compound, theory, remark, VBO (first layer − the second layer) [eV]
In0.1875Ga0.8125As0.3125Sb0.6875–CdTe0.3125Se0.6875 heterointerface on CdSe0.6875Te0.3125(110), ML-HSE06 + SOC, this method failed a lab check, 1.0
AlSb0.4375As0.5625–Al0.3125In0.6875As heterointerface on InAs(001), ML-HSE06 + SOC, this method failed a lab check, 0.1
InAs0.9375Sb0.0625/In0.625Al0.375As0.5Sb0.5 on InAs(001), ML-HSE06 + SOC, this method failed a lab check, -0.2
Ga0.75In0.25As–GaP heterointerface on GaAs(001), ML-HSE06 + SOC, this method failed a lab check, 0.4
Al0.125In0.875As–In0.125Al0.875As0.5Sb0.5 heterointerface on InP(001), ML-HSE06 + SOC, this method failed a lab check, 0.0
Ge/In0.375Al0.625P on GaAs(001), ML-HSE06 + SOC, this method failed a lab check, 1.4
GaAs0.875P0.125/Zn0.75Mg0.25Se0.6875Te0.3125 on InP(001), ML-HSE06 + SOC, this method failed a lab check, 0.7
Cd0.75Hg0.25S–Al0.5625In0.4375As heterointerface on GaP0.25Sb0.75(110), ML-HSE06 + SOC, this method failed a lab check, -0.9
In0.5Al0.1875Ga0.3125As–Al0.625Ga0.375As0.4375Sb0.5625 heterointerface on In0.25Al0.75Sb(001), ML-HSE06 + SOC, this method failed a lab check, -0.1
Si0.9375Sn0.0625/In0.5625Al0.4375As on GaSb(001), ML-HSE06 + SOC, this method failed a lab check, 0.4
Ga0.5In0.5P–In0.625Al0.375As0.8125Sb0.1875 heterointerface on InP(001), ML-HSE06 + SOC, this method failed a lab check, -0.4
Ga0.5625In0.4375Sb–AlSb0.75As0.25 heterointerface on GaSb(001), ML-HSE06 + SOC, this method failed a lab check, 0.7
InSb0.125As0.875–In0.6875Ga0.3125As0.3125P0.6875 heterointerface on Al0.8125Ga0.1875As(001), ML-HSE06 + SOC, this method failed a lab check, 0.7
Ga0.875In0.125As–GaP heterointerface on GaAs(001), ML-HSE06 + SOC, this method failed a lab check, 0.3
Ga0.5625In0.4375P–Al0.5In0.5Sb heterointerface on GaAs(001), ML-HSE06 + SOC, this method failed a lab check, -1.5
Cd0.375Zn0.625Se–ZnTe0.5Se0.5 heterointerface on Zn0.25Cd0.75Se(001), ML-HSE06 + SOC, this method failed a lab check, -0.5
In0.625Al0.375As0.5625Sb0.4375–InAs heterointerface on AlAs0.0625Sb0.9375(001), ML-HSE06 + SOC, this method failed a lab check, 0.2
AlP0.5625As0.4375–Ga0.875Al0.125P heterointerface on GaP(001), ML-HSE06 + SOC, this method failed a lab check, -0.2
In0.625Ga0.375As/InAs on InP(001), ML-HSE06 + SOC, this method failed a lab check, -0.1
GaSb0.9375As0.0625–Zn0.9375Hg0.0625Se heterointerface on Ge(001), ML-HSE06 + SOC, this method failed a lab check, 1.8
Ga0.5625In0.4375As–GaP0.875As0.125 heterointerface on GaP0.875Sb0.125(001), ML-HSE06 + SOC, this method failed a lab check, 0.7
InP0.5As0.5–InP heterointerface on AlP0.3125Sb0.6875(001), ML-HSE06 + SOC, this method failed a lab check, 0.2
Al0.8125Ga0.1875N/Mg0.1875Zn0.8125O on Al0.8125Ga0.1875N(0001), ML-HSE06 + SOC, this method failed a lab check, -0.6
Hg0.3125Cd0.25Mg0.4375S0.6875Se0.3125–Hg0.125Cd0.8125Mg0.0625S0.9375Se0.0625 heterointerface on In0.875Al0.125As(001), ML-HSE06 + SOC, this method failed a lab check, 0.0